Surrogate-model predictions

Compound & System & Functional & Result \\
\hline
3C-SiC & B_C-F_Si pair & ML-predicted HSE06 & association energy for B_C(0) + F_Si(+1) → B_C–F_Si(+1) 2.93 eV \\
β-Ga2O3 & In_Ga substitutional defect with C at a site normally held by Ga as its nearest neighbour & estimated HSE06 & binding energy (positive if they attract) (C_Ga(+2) + In_Ga(0) → C_Ga–In_Ga(+2)) 0.21 eV \\
monoclinic HfO2 & Be_Hf substitution paired with an extra, interstitial hafnium atom & ML-HSE06 & equilibrium binding energy at the host's own trapped hole's level 0.91 eV \\
silicon & Co interstitial immediately neighbouring Cu at an interstitial site & surrogate HSE06 & pair binding energy for a Fermi level at the conduction band's bottom 0.64 eV \\